Properties predicted by machine learning for materials that may not exist

With ML-r2SCAN, we obtain for GdFeCo [Imma, #74] a plasma frequency of 3.23 eV. With ML-r2SCAN, we obtain for TiTa2P [Cmcm, #63] a plasma frequency of 3.52 eV. Calculations on Cu2Ni2Ge2RhW [P4mm, #99] with ML-r2SCAN yield a plasma frequency of 3.95 eV. With ML-r2SCAN, we obtain for Ba5Ir3O12 [P-62m] a plasma frequency of 0.82 eV.